Crystal & Space group & Method & Electron effective mass [m0] \\
\hline
orthorhombic AgLaSe$_2$SnTe & Cmcm, #63 & ML-r2SCAN+rVV10 & 0.57 \\
monoclinic RhS$_6$Sn$_2$U & C2/m, #12 & ML-r2SCAN & 3.9 \\
SrO2 & C2/c & ML-r2SCAN & 1.00 \\
triclinic FLa$_3$O$_4$ & P$\bar{1}$, #2 & ML-r2SCAN & 1.42 \\
monoclinic Cl$_5$LiPuRb & P2$_1$, #4 & ML-r2SCAN+rVV10 & 28 \\
monoclinic Ba$_5$InSe$_6$ & C2/m, #12 & ML-r2SCAN+rVV10 & 7.4 \\
orthorhombic S$_2$SrTe & Ibam, #72 & ML-r2SCAN+rVV10 & 0.36 \\
orthorhombic AsBiO$_6$Zn$_2$ & Cmcm, #63 & ML-r2SCAN+rVV10 & 0.75 \\
monoclinic Na$_9$NbO$_{12}$Ta$_2$ & P2$_1$/c, #14 & ML-r2SCAN & 2.62 \\
monoclinic Ca$_5$Se$_6$Sn & C2/m, #12 & ML-r2SCAN+rVV10 & 0.44 \\
hexagonal KO$_9$P$_3$Sr & P$\bar{6}$c2, #188 & ML-r2SCAN & 0.56 \\
orthorhombic Ba$_3$Bi$_3$F$_9$MgSe$_7$ & Cmcm, #63 & ML-r2SCAN & 0.58 \\
CsLiPtCl6 & P312 & ML-r2SCAN+rVV10 & 8.0 \\
orthorhombic Cu$_2$MgO$_3$ & Pmmn, #59 & ML-r2SCAN & 4.0 \\
monoclinic NaNbO$_6$SnSr & P2$_1$, #4 & ML-HSE06 with spin-orbit coupling where it matters, over all directions & 1.36 \\
monoclinic Bi$_2$NiO$_6$Sc & Pc, #7 & ML-r2SCAN+U+rVV10 & 4.0 \\
orthorhombic BiGa$_2$IrO$_8$ & Cmmm, #65 & ML-r2SCAN & 5.4 \\
orthorhombic O$_{16}$SrTa$_6$ & Pmc2$_1$, #26 & ML-r2SCAN & 1.26 \\
trigonal Br$_2$Ca$_2$O & P$\bar{3}$m1, #164 & ML-r2SCAN & 0.59 \\
orthorhombic AsO$_8$Ra$_4$Rh & Cmmm, #65 & ML-r2SCAN & 1.30 \\
monoclinic Al$_2$O$_7$Si$_2$ & P2$_1$/c, #14 & ML-r2SCAN+rVV10 & 0.46 \\
monoclinic As$_2$K$_3$O$_8$Zn & C2/m, #12 & ML-r2SCAN & 4.5 \\
monoclinic MgPb$_4$S$_4$Se & C2/m, #12 & ML-r2SCAN+rVV10 & 0.244 \\
rhombohedral Ca$_2$GeSe$_4$ & R3m, #160 & ML-r2SCAN+rVV10 & 0.32 \\
rhombohedral NiO$_{12}$Ra$_4$Tc$_2$ & R$\bar{3}$m, #166 & ML-r2SCAN+U & 3.0 \\
C16H12FeS2Mn & P-1 & ML-r2SCAN+rVV10 & 9.6 \\
Rb2La2P2O & C2/m & ML-r2SCAN & 0.56 \\
rhombohedral CeNiO$_6$Y$_2$ & R3, #146 & ML-r2SCAN+U & 45 \\
monoclinic Ca$_3$Cu$_2$Ni$_3$O$_8$ & C2/m, #12 & ML-r2SCAN+U & 4.8 \\
triclinic HgI$_{20}$In$_3$K$_6$La$_3$ & P$\bar{1}$, #2 & ML-r2SCAN+rVV10 & 2.8 \\
rhombohedral NiS$_6$Sc$_2$Ti & R3, #146 & ML-r2SCAN+U & 3.0 \\
chalcopyrite silver aluminum telluride & - & ML-r2SCAN+rVV10 & 0.145 \\